Surrogate-model predictions

ML-r²SCAN+rVV10 run on LiPb (10-11) (R-3m) covered by NbC (100) (Fm-3m) finished: interface separation energy = 1.3 J m-2
ML-r²SCAN+rVV10 run on Nb5Te4 (110) (I4/m) covered by Ta3S2 (010) (Aem2) finished: interface separation energy = 0.6 J m-2